Estimated by a model fitted to DFT

ML-predicted r2SCAN+rVV10 run on RbAu(110)/TlF(001) finished: ideal work of separation (W_sep) = 0.55 J m⁻²
ML-predicted r2SCAN+rVV10 run on TmTl(111)/CoSi₂(110) finished: ideal work of separation (W_sep) = 2.7 J m⁻²
ML-predicted r2SCAN+rVV10 run on Sr(111) coating on rhombohedral perovskite-type LaAlO₃(112̄0) (remark: this method failed a lab check: a work of adhesion's change between two substrates) finished: separation work = 0.92 J m⁻²
ML-predicted r2SCAN+rVV10 run on P63/mmc AuSn(10-11) on P4/mbm Hf3Si2(100) finished: ideal work of separation (W_sep) = 2.75 J m⁻²
ML-predicted r2SCAN+rVV10 run on LuPd(100)/Ti(101̄1) finished: ideal work of separation (W_sep) = 3.59 J m⁻²
ML-predicted r2SCAN+rVV10 run on Li(100)/ZrN(100) finished: ideal work of separation (W_sep) = 1.5 J m⁻²
ML-predicted r2SCAN+rVV10 run on Immm CsO(010) on I4/mmm Bi2O2Se(103) finished: ideal work of separation (W_sep) = 0.57 J m⁻²
ML-predicted r2SCAN+rVV10 run on Pnma ZrPtGe(100) on Pnma SrNbO3(010) finished: ideal work of separation (W_sep) = 2.99 J m⁻²
ML-predicted r2SCAN+rVV10 run on LaRh(010)/CeO₂(110) (remark: this method failed a lab check: work of separation) finished: ideal work of separation (W_sep) = 1.96 J m⁻²
ML-predicted r2SCAN+rVV10 run on Cu₃Al(100)/Pd₂B(010) finished: ideal work of separation (W_sep) = 2.71 J m⁻²
ML-predicted r2SCAN+rVV10 run on TbMg(111)/ZrTe(101̄0) finished: ideal work of separation (W_sep) = 1.73 J m⁻²
ML-predicted r2SCAN+rVV10 run on Mo₂N(101)/YGe₃(010) finished: ideal work of separation (W_sep) = 3.99 J m⁻²